Machine-learning estimates for materials that may not exist (not simulated directly).

When a-Si0.55Ba0.31Y0.14O1.26N0.24 is calculated with ML-r2SCAN with HSE06's shift (remark: a learned potential made the glass; this method failed a lab check), the predicted optical band gap E_g from the Tauc plot is 5.0 eV. We ran ML-HSE06 on the (11-23) surface plane of CdPrKS3 [R3m] (from the bulk band edges) (remark: 4f levels left out) and found that its E_vac − E_VBM is 5.6 eV. When an isolated Pd solute atom in titanium [Pm-3n] is calculated with ML-r²SCAN, the E_sol relative to the pure solute element is -1.4 eV. When CaF2(110) (fluorite type) with a Ga(010) overlayer is calculated with ML-r2SCAN+rVV10 with HSE06 band edges, the E_c − E_F at the interface is 4.2 eV.